Within ML-r²SCAN, amorphous La54Sb37Sr9 oxide (remark: a learned potential made the glass) is found to have an estimated band gap including tail states of 3.42 eV. Within ML-r²SCAN, a dilute solid solution of niobium in Ga [Fm-3m] is found to have a solution energy E_sol (elemental solute reference) of -0.50 eV. Within ML-r²SCAN, KPuO4 [I-4m2] is found to have a formation energy from the elements of -2.38 eV atom⁻¹. S-Ge-Te glass (25 at.% Ge and 13 at.% Te, balance S) was studied in ML-r²SCAN with HSE06's shift (remark: a learned potential made the glass; this method failed a lab check), where its estimated Tauc band gap equals 1.75 eV. the Pb3BiPaSe7(001) surface [Cmcm] (from the bulk band edges) was studied in ML-r²SCAN+rVV10, where its ionization potential equals 5.35 eV. the a-Al0.8Mg0.2O1.4–InP interface was studied in ML-r²SCAN with hybrid band edges (remark: a learned potential made the glass; this method failed a lab check), where its conduction band offset (insulator relative to the semiconductor) equals 2.74 eV. Within ML-r²SCAN+rVV10, the PtGd3Se(010) surface [Cmcm] is found to have a γ_surf of 0.89 J m-2. MnBa2O4 [I4/mmm] was studied in ML-r²SCAN+U, with PBEsol+U's ε∞, where its εs equals 29.0. Within an ML model of a learned potential, S-Te-Ga-Ge glass (39 at.% Te, 10 at.% Ga and 8 at.% Ge, balance S) is found to have a dens. of 4.24 g/cm^3. the interface of MgSe with CdSe, (001) orientation, at the in-plane lattice constant of InP was studied in ML-HSE06 + SOC (remark: this method failed a lab check), where its valence band discontinuity ΔEv (positive if higher in the first layer) equals -0.91 eV. Within ML-HSE06, HfV4N2S [P-42m] is found to have an estimated band gap of 0.00 eV. Rh3La4InO8 [R-3m] was studied in ML-r²SCAN, where its room-temperature resistivity equals 55 μΩ-cm. Si-Al-La-O glass (cation ratio Si:Al:La = 51:41:8) was studied in ML-HSE06 (remark: a learned potential made the glass), where its estimated band gap including tail states equals 5.61 eV. The (001) surface of CaAu2GaSn [P4/nmm] was studied in ML-BEEF-vdW, on RPBE's structures, where its BEEF-vdW adsorption energy of CO equals -0.42 eV. Sb4Se3 [R-3m] was studied in ML-r²SCAN+rVV10, where its average linear thermal expansion coefficient at 300 K equals 15.4 10⁻⁶/K. the InS (010)/CaF2 (110) interface, fit 3 was studied in ML-r²SCAN+rVV10 with HSE06 band edges, where its valence band discontinuity ΔEv (positive if higher in the film) equals 3.94 eV. Within ML-r²SCAN+rVV10, Ni3N (0001)/Gd2Ti2O7 (110) (remark: this method failed a lab check) is found to have a work of interfacial separation of 1.08 J m-2. Within ML-r²SCAN, Ga10Ge2O19 [Cmc21] is found to have a modulus of rigidity of 59 GPa. Within ML-r²SCAN+rVV10, Na2HgO2 (001)/Ti5Si3 (10-11) (remark: this method failed a lab check) is found to have a work of interfacial separation of 3.73 J m-2. Within ML-r²SCAN, the AlSb (110)/ScRh interface is found to have an interfacial energy per unit area (γ_int) of 0.41 J m-2. the PdSe (110)/rhombohedral Al2O3 (01-12) interface was studied in ML-r²SCAN+rVV10 with HSE06 band edges, where its valence band discontinuity ΔEv (positive if higher in the film) equals 2.28 eV. Within an ML model of a dielectric-dependent hybrid + SOC, the interface of SrZr0.5Ti0.5O3 with KTaO3, (001) orientation, at the in-plane lattice constant of PbSnO3 (remark: this method failed a lab check) is found to have a valence band discontinuity ΔEv (positive if higher in the first layer) of -0.20 eV. Within ML-r²SCAN+rVV10 with HSE06 band edges, the CuAlS2 (101)/cubic SrZrO3 (110) interface is found to have a valence band discontinuity ΔEv (positive if higher in the film) of 2.36 eV. R-3m TlBiS2(10-14) on Ima2 Sr2In2O5(100), fit 2 was studied in ML-r²SCAN+rVV10 with HSE06 band edges, where its valence band discontinuity ΔEv (positive if higher in the film) equals 0.75 eV. Within ML-r²SCAN+rVV10, the Be2NBr(10-14) surface [R-3m] is found to have a γ_surf of 0.44 J m-2. the GeSe(201) surface [Pnma] (from the bulk band edges) was studied in ML-r²SCAN+rVV10, where its ionization potential equals 5.08 eV. Within ML-r²SCAN+rVV10, monolayer MoSi2N4 on V(110) is found to have a Wad (unrelaxed) of 1.10 J m-2. amorphous Zr58W42 oxide was studied in ML-r²SCAN+rVV10 (remark: a learned potential made the glass), where its dens. equals 5.72 g/cm^3. Si (100)/GaAs (111)B was studied in ML-r²SCAN+rVV10 (remark: this method failed a lab check), where its work of interfacial separation equals 2.05 J m-2. Within ML-r²SCAN+rVV10, Te-Se-Sb glass (41 at.% Se and 9 at.% Sb, balance Te) (remark: a learned potential made the glass) is found to have an energy of formation from the elements of 0.06 eV atom⁻¹. Within ML-r²SCAN+rVV10, the (100) surface of AgAu2TaSe4 [P-42m] is found to have an ionization potential of 4.55 eV. Within ML-r²SCAN+rVV10, the Bi3SbS6(110) surface [Pmc21] (from the bulk band edges) is found to have an ionization potential of 5.92 eV.